Machine-learning estimates, not calculations

Compound  Method  Remark  Work of separation [J m-2]
monoclinic Nb$_{2}$Se (001) deposited on fcc Rh (100)  estimated r²SCAN+rVV10  -  2.82
hexagonal V$_{2}$AlC (0001) deposited on B2 TiRe (111)  estimated r²SCAN+rVV10  -  5.33
P63/mmc Co(0001) on Pm-3m TbMg(111)  estimated r²SCAN+rVV10  -  3.07
hexagonal Be (10-10) deposited on SiO$_{2}$ (110) (I-42d)  estimated r²SCAN+rVV10  this method failed a lab check: work of separation  1.89